Every entry in this file is a machine-learned estimate of what the listed functional would return, not a calculated or measured result. Some random noise has been added.

ML-r2SCAN+rVV10 relaxed work of separation for an overlayer of Ir(111) on Al-ended Ti3AlC2(0001) (312 MAX structure) with H at a coverage of 0.44 ML at the buried interface (remark: this method has passed no lab check, and failed one on pairs that react): 3.7 J/m2.
For reference, the ML-r2SCAN+rVV10 relaxed interfacial work of separation for a layer of Cu(001) on a substrate of SiO2(101) (α-cristobalite structure) with C at 4.9 atoms per nm² sandwiched between them (remark: this method failed a lab check: a work of adhesion's change between two substrates) is 0.1 J/m².
If you need the film-substrate work of separation (including relaxation, with the impurity remaining on the surface where it is more stable) for the Sn(100)/Mo-ended SrMoO3(001) (cubic perovskite structure) boundary decorated with 0.80 ML of N (remark: not checked against measurements), ML-r2SCAN gives about 0.3 J/m².
ML-r2SCAN+rVV10 work of separation (relaxed, with the impurity staying on whichever surface gives the lower energy) for α-cristobalite-type SiO2(101) covered first with Zr at a dose of 1.1e15 cm^-2 and then with Pd(111) (remark: this method failed a lab check: a work of adhesion's change between two substrates): 1.3 J/m2.
In the ML-r2SCAN description of an overlayer of La(111) on Ti2N(101) (anti-rutile structure) with Cl at 1.44 monolayer coverage at the buried interface (remark: not checked against measurements), the work of separation is 0.72 J/m².
The ML-r2SCAN+rVV10 work of separation (relaxed, with the impurity staying on whichever surface gives the lower energy) for Sr-ended SrHfO3(010) (orthorhombic perovskite structure) coated with Ag(111), with 6.5 atoms/nm² of Cl at the boundary (remark: this method failed a lab check: a work of adhesion's change between two substrates) is 1.0 J/m².
Modelling Au(111) on MnP-type PdSi(111) with Cl at a coverage of 1.06 ML trapped beneath the film (remark: this method has passed no lab check, and failed one on pairs that react) with ML-r2SCAN+rVV10, one finds that the separation energy per unit area (after relaxation, impurity kept on the side that minimizes the energy) is 1.6 J/m2.
In the case of an interface holding 1/3 ML of Cl between Rh(001) and B-ended NbB2(0001) (aluminium diboride structure) (remark: this method has passed no lab check, and failed one on pairs that react), the relaxed separation work (lower of the values for leaving the impurity on the film or on the substrate) from ML-r2SCAN+rVV10 is 1.91 J/m2.
ML-r2SCAN+rVV10 puts the interfacial work of separation for Al-ended Nb2AlC(0001) (211 MAX structure) covered first with Al at 0.57 monolayer coverage and then with Bi(0001) (remark: this method has passed no lab check, and failed one on pairs that react) at 1.1 J/m2.
The ML-r2SCAN data give the relaxed work of separation (impurity left on the energetically preferred surface) for an interface holding 2.0e14 atoms/cm² of Si between Ir(111) and Ta2O5(111) (B-type pentoxide structure) (remark: not checked against measurements) as 0.82 J/m².
